Approximate values: calculated results with some random noise added.

Within approximate r²SCAN, the segregation energy at the most favorable site for a solid solution of silver in iridium at a temperature of 850 K comes to about -1.1 eV.
Going by approximate r²SCAN, the segregation energy at the most favorable site for Ge in Rh at 850 K should be about -0.8 eV.
For the segregation energy at the most favorable site for a solid solution of zinc in gold at a temperature of 450 K, the approximate r²SCAN value is about -0.3 eV.
Our approximate r²SCAN estimate of the segregation energy at the most favorable site for a solid solution of magnesium in tantalum at a temperature of 850 K is -0.6 eV.
The approximate r²SCAN data give the segregation energy at the most favorable site for a solid solution of phosphorus in titanium at a temperature of 600 K as -0.88 eV.
Modelling a solid solution of gold in iridium at a temperature of 800 K with approximate r²SCAN, one finds that the segregation energy at the most favorable site is -1.4 eV.
The short answer is that the approximate r²SCAN segregation energy at the most favorable site for the Si impurity in HCP Co at T = 850 K is about 0.18 eV.
For a solid solution of selenium in platinum at a temperature of 750 K, the segregation energy at the most favorable site expected from approximate r²SCAN is about -1.49 eV.
Next is a solid solution of lead in copper at a temperature of 700 K, where approximate r²SCAN puts the segregation energy at the most favorable site at -1.26 eV.
For a solid solution of palladium in molybdenum at a temperature of 900 K, the segregation energy at the most favorable site expected from approximate r²SCAN is about -1.18 eV.
For a solid solution of manganese in silver at a temperature of 450 K, approximate r²SCAN gives the segregation energy at the most favorable site as -0.3 eV.
The approximate r²SCAN number for the segregation energy at the most favorable site of a solid solution of tungsten in copper at a temperature of 400 K is -0.3 eV.
System: Pt in Ti at 750 K; functional: approximate r²SCAN; segregation energy at the most favorable site: -0.42 eV.
With the approximate r²SCAN functional, the segregation energy at the most favorable site for a solid solution of phosphorus in platinum at a temperature of 800 K works out to about -2.3 eV.
Approximate r²SCAN predicts the segregation energy at the most favorable site for Si in W at 900 K to be -2.14 eV.
The table lists the approximate r²SCAN segregation energy at the most favorable site for Sn in Ta at 400 K as about -0.26 eV.
For the segregation energy at the most favorable site of a solid solution of nitrogen in molybdenum at a temperature of 750 K, approximate r²SCAN yields -2.35 eV.
